Estimated by a model fitted to DFT

{"formula": "Si-I", "case": "C on Si's site next to interstitial Co", "xc": "estimated HSE06", "complex binding energy for total charge +1 [eV]": -0.11}
{"formula": "β-Ga2O3", "case": "complex of a Mg atom occupying a Ga site and Ta at a Ga site", "xc": "ML-HSE06", "remark": "shallow levels aren't counted", "thermodynamic +2/+1 level above the valence band [eV]": 0.15}
{"formula": "HfZrO4", "sg": "Pc", "case": "first-neighbour pair formed by a single F interstitial and Si at a site normally held by Hf, an ordered alloy", "xc": "ML-predicted HSE06", "complex binding energy, Si_Hf(-2) + F_i(-1) → Si_Hf–F_i(-3) [eV]": 0.29}
{"formula": "β-Si3N4", "case": "interstitial Li atom and the O_N substitutional defect on neighbouring sites", "xc": "surrogate HSE06", "binding energy (positive if they attract) (between neutral defects) [eV]": 2.9}
{"formula": "wurtzite AlN", "sg": "P63mc", "case": "Sn_Al-Ti_Al pair", "xc": "surrogate HSE06", "pair binding energy (Sn_Al(+1) + Ti_Al(0) → Sn_Al–Ti_Al(+1)) [eV]": 0.1}
{"formula": "wurtzite GaN", "case": "Zn on the Ga site beside Na at a Ga site", "xc": "ML-HSE06", "pair binding energy for a Fermi level at mid-gap [eV]": -0.61}
{"formula": "fluorite CaF2", "case": "B_Ca–V_Ca complex [-1]", "xc": "estimated r2SCAN", "migration enthalpy [eV]": 1.62}
{"formula": "h-BN", "case": "Si at a site normally held by B and Re substituting for B side by side", "xc": "ML-estimated HSE06", "binding energy of the pair in charge state +2 [eV]": -0.49}